Keep in mind that the ML-estimated formation enthalpy of Sn₃U₅ is -0.38 eV/at..